At the ML-r2SCAN level, HfPdRhIn3 in Pmma shows a volume-specific absorption cross-section σ_abs/V of a small sphere in H₂O (700–1350 nm) of 4.69 μm²/μm³.